Estimated by a model fitted to DFT

cubic YIr₂ (110) covered by hexagonal MgB₂ (101̄1) / ML-predicted r2SCAN+rVV10 / ideal work of separation (W_sep): 3.59 J m-2
Sr (111)/RhSi (110) / ML-predicted r2SCAN+rVV10 (remark: this method has passed no lab check, and failed one on pairs that react) / separation work: 2.22 J m-2